Surrogate-model predictions for real and hypothetical materials (not simulated directly).

compound & symmetry & theory & estimated energy band gap [eV] \\
\hline
monoclinic BaLa$_{2}$O$_{7}$Te & P2$_{1}$/c & ML-HSE06 & 4.82 \\
monoclinic CoF$_{4}$GaH$_{14}$N$_{11}$ & Cc & ML-HSE06 & 4.05 \\
tetragonal BFe$_{7}$MnSi$_{15}$Sn$_{7}$W$_{14}$ & P4/mmm & ML-HSE06 & 0.00 \\
monoclinic NNaTe$_{2}$ & C2/c & ML-DD-r2SCANH with spin-orbit coupling & 1.25 \\
tetragonal O$_{7}$Sr$_{3}$Ta$_{2}$ & I4/mmm & ML-HSE06 & 0.00 \\
triclinic BaHfIrO$_{5}$ & P$\bar{1}$ & ML-HSE06 & 1.02 \\
Rb3TlPt3Se2 & P-3m1 & ML-HSE06 with spin-orbit coupling & 0.21 \\
monoclinic AsK$_{2}$Te$_{3}$ & P2$_{1}$/c & ML-HSE06 & 1.41 \\
Ba2ScSnS5 & Cmc21 & ML-HSE06 & 0.00 \\
In2Cu2Zn3Sn & P-4m2 & ML-HSE06 & 0.00 \\
triclinic Bi$_{24}$La$_{7}$PtS$_{48}$ & P1 & ML-HSE06 & 1.06 \\
C4H6PdO6 & P212121 & ML-HSE06 & 4.17 \\